| crystal | space group | case | functional | result |
|---|---|---|---|---|
| Cs<sub>5</sub>Lu<sub>3</sub>PbSe<sub>8</sub> | R3m | temp. 300 K | ML-r²SCAN+rVV10 | four phonon percent of heat carrying phonons scattering 10.8 |
| Ba<sub>2</sub>Sr<sub>2</sub>ZnO<sub>5</sub> | Immm | - | ML-r2SCAN meta-GGA | net moment 0.000 μB per atom |
| NbCr2C2 | Cmcm | - | ML-r2SCAN meta-GGA | lead of parallel spins over the best other order -108 meV per magnetic atom |
| C<sub>16</sub>H<sub>28</sub>MnN<sub>10</sub>O<sub>10</sub> | P-1 | - | ML-r²SCAN+SOC | conduction spin splitting coefficient α 0.0000 eV Å |
| Pd<sub>8</sub>In<sub>2</sub>S | P4/mmm | - | ML-r2SCAN meta-GGA | interband ε2 (5 eV) 5.31 |
| RaRhAsO<sub>6</sub> | P312 | - | ML-r2SCAN meta-GGA | transverse sound speed 2.68 km/s |
| CaRuO<sub>4</sub> | I4<sub>1</sub>/a | - | ML-r2SCAN meta-GGA | electron mass (in the ab plane) 3.1 m_e |
| Cs<sub>2</sub>LiGa<sub>3</sub>F<sub>12</sub> | R-3m | - | ML-r2SCAN meta-GGA | predicted gap slope with log volume -4.74 eV |